Panel (b): YbInO3, room-temperature ML-estimated band-gap energy 3.77 eV. Assume the ML-estimated E_g of BaEuGeS4 is 2.5 electron volts.